Predictions of a model fitted to DFT for real and hypothetical materials (not calculations):

With ML-HSE06 with spin–orbit coupling, we obtain for an Al0.4375Ga0.5625N/In0.0625Al0.9375N heterostructure, coherently strained to (0001)-oriented Al0.1875Ga0.8125N (remark: this method failed a lab check) a barrier height for electrons going from Al0.4375Ga0.5625N to In0.0625Al0.9375N of 0.5 eV.
Calculations on a GaAs0.6875Sb0.3125/InAs0.75Sb0.25 heterostructure, coherently strained to (110)-oriented GaSb with ML-HSE06 with spin–orbit coupling (remark: this method failed a lab check) yield a barrier height for electrons going from GaAs0.6875Sb0.3125 to InAs0.75Sb0.25 of 0.0 eV.
With ML-HSE06 with spin–orbit coupling, we obtain for InP/AlSb on GaAs(001) (remark: this method failed a lab check) a barrier height for electrons going from InP to AlSb of 0.2 eV.
With ML-HSE06 with spin–orbit coupling, we obtain for In0.0625Al0.9375As/In0.25Al0.75As0.75P0.25 on Si0.5Ge0.5(001) (remark: this method failed a lab check) a barrier height for electrons going from In0.0625Al0.9375As to In0.25Al0.75As0.75P0.25 of 0.0 eV.
With ML-HSE06 with spin–orbit coupling, we obtain for an In0.9375Ga0.0625As/In0.1875Al0.3125Ga0.5Sb heterostructure, coherently strained to (001)-oriented MgTe (remark: this method failed a lab check) a barrier height for electrons going from In0.9375Ga0.0625As to In0.1875Al0.3125Ga0.5Sb of 1.1 eV.
Calculations on an In0.25Ga0.75As0.0625P0.9375/Al0.375Ga0.625P heterostructure, coherently strained to (001)-oriented Si with ML-HSE06 with spin–orbit coupling (remark: this method failed a lab check) yield a barrier height for electrons going from In0.25Ga0.75As0.0625P0.9375 to Al0.375Ga0.625P of -0.1 eV.
With ML-HSE06 with spin–orbit coupling, we obtain for In0.8125Al0.1875Sb/In0.5Ga0.5As on GaP0.125Sb0.875(110) (remark: this method failed a lab check) a barrier height for electrons going from In0.8125Al0.1875Sb to In0.5Ga0.5As of -0.8 eV.
Calculations on a GaAs/In0.0625Al0.4375Ga0.5As0.3125P0.6875 heterostructure, coherently strained to (110)-oriented MgS with ML-HSE06 with spin–orbit coupling (remark: this method failed a lab check) yield a barrier height for electrons going from GaAs to In0.0625Al0.4375Ga0.5As0.3125P0.6875 of 0.2 eV.
Calculations on an In0.5Al0.5As0.8125P0.1875/MgS0.625Se0.0625Te0.3125 heterostructure, coherently strained to (001)-oriented In0.6Ga0.4As with ML-HSE06 with spin–orbit coupling (remark: this method failed a lab check) yield a barrier height for electrons going from In0.5Al0.5As0.8125P0.1875 to MgS0.625Se0.0625Te0.3125 of 0.6 eV.
Calculations on an AlP/ZnSe0.8125Te0.1875 heterostructure, coherently strained to (001)-oriented GaP with ML-HSE06 with spin–orbit coupling (remark: this method failed a lab check) yield a barrier height for electrons going from AlP to ZnSe0.8125Te0.1875 of 0.4 eV.
Calculations on an InN/Mg0.125Zn0.875O heterostructure, coherently strained to (0001)-oriented GaN with ML-HSE06 with spin–orbit coupling (remark: this method failed a lab check) yield a barrier height for electrons going from InN to Mg0.125Zn0.875O of 1.1 eV.
With ML-HSE06 with spin–orbit coupling, we obtain for an AlSb/In0.25Ga0.75As0.0625Sb0.9375 heterostructure, coherently strained to (001)-oriented Al0.0625Ga0.9375Sb (remark: this method failed a lab check) a barrier height for electrons going from AlSb to In0.25Ga0.75As0.0625Sb0.9375 of -0.6 eV.